Estimates from a network trained on simulations for known or invented materials (not first-principles results)

compound, method, remark, ideal work of separation (W_sep) [J/m²]
"orthorhombic TiGe2(010)/rhombohedral PrAlO3(11-20), coincidence cell 2", ML-r²SCAN+rVV10, this method failed a lab check, 1.23
P63/mmc BaAgSb(10-10) on Fm-3m CaO(100), ML-r²SCAN+rVV10, this method failed a lab check, 0.46
"orthorhombic TaB(010)/tetragonal Bi2O2Se(103), coincidence cell 2", ML-r²SCAN+rVV10, this method failed a lab check, 3.31
cubic CsPbF3(110)/tetragonal Ba2ZrS4(001), ML-r²SCAN+rVV10, this method failed a lab check, 0.55
rhombohedral GeSb2Te4(0001)/cubic Cu(100), ML-r²SCAN+rVV10, this method failed a lab check, 1.25
rhombohedral RbTbS2(10-14)/rhombohedral GeSb2Te4(0001), ML-r²SCAN+rVV10, this method failed a lab check, 0.32
cubic SrTiO3(110)/tetragonal Cu2CdSnTe4(101), ML-r²SCAN+rVV10, this method failed a lab check, 0.58
hexagonal NdGa2(0001)/tetragonal Ba3TiS5(001), ML-r²SCAN+rVV10, this method failed a lab check, 1.31
tetragonal TaNi2(001)/hexagonal MoTe2(0001), ML-r²SCAN+rVV10, this method failed a lab check, 1.40
F-43m ZnTe(110) on I-42d CaGeN2(001), ML-r²SCAN+rVV10, this method failed a lab check, 1.03
F-43m GaSb(110) on Im-3m Nb(110), ML-r²SCAN+rVV10, this method failed a lab check, 2.45
Pnma NaMgF3(010) on I-4 ZnIn2Se4(100), ML-r²SCAN+rVV10, this method failed a lab check, 0.23
cubic ScAl3(100)/rhombohedral CuAlO2(01-12), ML-r²SCAN+rVV10, this method failed a lab check, 1.36
P-6m2 TaN(10-10) on P21/c ZrO2(111), ML-r²SCAN+rVV10, this method failed a lab check, 1.51
tetragonal SnF4(001)/hexagonal Li3P(0001), ML-r²SCAN+rVV10, this method failed a lab check, 1.44
cubic Sc2O3(110)/orthorhombic P(010), ML-r²SCAN+rVV10, this method failed a lab check, 0.43